README: all listed values are machine-learned estimates of what the stated method would give and should not be cited as calculations or measurements. Some random noise has been added.

We consider a vacancy on the N sublattice and a single Pd atom replacing Al side by side in wurtzite AlN, for which the ML-predicted HSE06 binding energy (cost of moving the two defects far apart, all species neutral) is about 3.30 eV.
The entry for SiGe with interstitial Al sitting right next to Ta occupying one Ge site records the ML-predicted HSE06 pairing energy (isolated neutral defects minus neutral pair, positive if bound) as about 1.91 eV.
The ML-predicted r2SCAN value of the interfacial segregation energy for the W interstitial at the interface between Cr and Ge(111) (remark: an idealized interface) is -3.2 eV.
When germanium containing an extra Mo atom between lattice sites attached to the As2V cluster is treated with ML-predicted HSE06, the capture energy (drop in energy on adding one neutral interstitial to the neutral cluster) is about 3.12 eV.
Estimated segregation energy (final minus initial energy as the dopant leaves the semiconductor interior for the best interface site) for the LaNi3/Si(111) interface with Mn at an interstitial site (remark: an idealized interface) (ML-predicted r2SCAN): -1.8 eV.
For the stepwise interstitial binding energy of one Ni atom in an interstitial position bound to the Sn4V complex in silicon (remark: all defects neutral), ML-predicted HSE06 yields 1.5 eV.
Our ML-predicted HSE06 estimate of the binding energy (cost of moving the two defects far apart, all species neutral) for Hf occupying one Be site and the Au-on-Be substitution on neighbouring sites in BeO is 6.6 eV.
Evaluating the segregation energy per dopant atom for interstitial Pt at the RhO2/SiGe(001) interface (remark: an idealized interface) with ML-predicted r2SCAN gives -2.23 eV.
Note on the Pb(111)/scheelite-type HfGeO4(112) stack with 11.7 atoms/nm² of Cl between the layers (remark: not checked against measurements): relaxed separation work with ML-predicted r2SCAN is 0.49 J/m2.
The interface segregation energy (lowest-energy interface site minus semiconductor bulk site) for interstitial Li at an interface site in the TiAl3 (D022)/Ge(111) stack (remark: an idealized interface), according to ML-predicted r2SCAN, is about -0.9 eV.
Using ML-predicted HSE06, we find that the binding energy for the nearest-neighbour pair of Si at a site normally held by S and the B adatom in monolayer WS2 (remark: all defects neutral) is 3.0 eV.
